Formula  Symmetry  Theory  Remark  Highest optical phonon frequency at Γ [cm^-1]
monoclinic TaTi2SiPd12  No. 12  ML-r²SCAN  without LO-TO splitting  276
Sr2InPaS6  P21/c  ML-PBEsol  without LO-TO splitting  360
BeMoO4  F-43m  ML-r²SCAN  without LO-TO splitting  1079
MnScTiO5  Pbca  ML-r²SCAN+U  without LO-TO splitting  806
orthorhombic Fe3Zn  No. 68  ML-r²SCAN  without LO-TO splitting  298
Zn4Be12PoSe15  C2221  ML-r²SCAN  without LO-TO splitting  577
trigonal SnMgAsO6  No. 149  ML-r²SCAN  without LO-TO splitting  718
tetragonal Ti6Tl2Co6Si3Ni3  No. 119  ML-r²SCAN  without LO-TO splitting  390
Tl2SiS3  P-1  ML-r²SCAN+rVV10  without LO-TO splitting  562
cubic CuSc5Te8  No. 216  ML-r²SCAN  without LO-TO splitting  254
BaY4Si5O17  P21/m  ML-r²SCAN  without LO-TO splitting  1103
tetragonal Rb3PdH5  No. 127  ML-r²SCAN  without LO-TO splitting  1886
orthorhombic AlCrO4F  No. 52  ML-r²SCAN+rVV10  without LO-TO splitting  1070
CrBr3  P63/m  ML-r²SCAN+U  without LO-TO splitting  297
rhombohedral Ba3NiPtO6  No. 167  ML-r²SCAN+U  without LO-TO splitting  593
orthorhombic HfNi2Ge2O8  No. 69  ML-r²SCAN  without LO-TO splitting  835